Rough figures, taken from calculations and perturbed at random

At the approximate HSE06 level, Bi on Ge's site next to C on Ge's site in diamond-cubic Ge [Fd-3m] shows an acceptor ionization energy (-/0) of 1.06 eV.
At the approximate HSE06 level, Y replacing Hf in ZrHfO<sub>4</sub> [Pc, #7] (compositionally ordered alloy) shows an acceptor ionization energy (-/0) of 0.66 eV.
At the approximate HSE06 level, a H interstitial paired with Ge replacing Y in C-type Y<sub>2</sub>O<sub>3</sub> (remark: some electrons of Ge_Y–H_i(-4) may be the host's own) shows a transition level ε(4-/2-) measured from the VBM of 5.13 eV.
According to approximate HSE06, Hf replacing La paired with Hf replacing La in A-type La<sub>2</sub>O<sub>3</sub> has a transition level ε(0/2+) measured from the VBM of 4.47 eV.
According to approximate HSE06, the N self-interstitial paired with the N self-interstitial in AlN (remark: the host may rearrange around N_i–N_i(-4); N_i–N_i(-4) may not be converged; N_i–N_i(-6) is lower with its parts further apart; the host may rearrange around N_i–N_i(-6); N_i–N_i(-6) may not be converged; at or just beyond a band edge in HSE06) has a transition level ε(6-/4-) measured from the VBM of 6.06 eV.
According to approximate HSE06, a F interstitial paired with Sn replacing Hf in monoclinic HfO<sub>2</sub> (remark: Sn_Hf–F_i(+1) can rearrange into a lower defect; Sn_Hf–F_i(+1) is lower with its parts further apart; Sn_Hf–F_i can rearrange into a lower defect) has a transition level ε(0/+) measured from the VBM of 0.6 eV.
According to approximate HSE06, Ca replacing Zr paired with C replacing O in monoclinic ZrO<sub>2</sub> (remark: the host may rearrange around C_O–Ca_Zr(+2); the host may rearrange around C_O–Ca_Zr(+1)) has a transition level ε(+/2+) measured from the VBM of 3.41 eV.
At the approximate HSE06 level, a N-on-O antisite defect paired with F replacing O in sinoite (Si<sub>2</sub>N<sub>2</sub>O) (remark: F_O–N_O(-2) has rearranged away from the named sites) shows a transition level ε(2-/0) measured from the VBM of 4.52 eV.
At the approximate HSE06 level, a Ga monovacancy paired with N replacing P in GaP (remark: N_P–v_Ga(+1) can rearrange into a lower defect; the host may rearrange around N_P–v_Ga(+1); N_P–v_Ga can rearrange into a lower defect; at or just beyond a band edge in HSE06) shows a transition level ε(0/+) measured from the VBM of -0.67 eV.
At the approximate HSE06 level, a H interstitial paired with a Si monovacancy in zircon-type ZrSiO<sub>4</sub> (remark: the host may rearrange around v_Si–H_i(0)) shows a transition level ε(3-/0) measured from the VBM of 2.06 eV.
At the approximate HSE06 level, Y replacing Hf paired with N replacing O in HfSiO<sub>4</sub> [I4<sub>1</sub>/amd, #141] (remark: the host may rearrange around N_O–Y_Hf(+1)) shows a transition level ε(0/+) measured from the VBM of 1.78 eV.
According to approximate HSE06, Ge on Ga's site next to interstitial N in wurtzite GaN [P63mc] has a transition level ε(0/+) measured from the VBM of 2.15 eV.
According to approximate HSE06, Si replacing Al paired with Mg replacing Al in sapphire (Al<sub>2</sub>O<sub>3</sub>) has a transition level ε(2-/0) measured from the VBM of 7 eV.
At the approximate HSE06 level, Fe on Ga's site next to Zr on Ga's site in β-Ga2O3 [C2/m] shows a transition level ε(0/+) measured from the VBM of 3.38 eV.
According to approximate HSE06, Al on Si's site next to Ge on Si's site in α-quartz SiO2 [P3221] has a transition level ε(0/+) measured from the VBM of 0.32 eV.